P213 PtAl(100) on P-4m2 AlInAs2(100) [zincblende (110)] by ML-r2SCAN+rVV10 (remark: this method failed a lab check) => work of separation per unit area 1.42 J/m²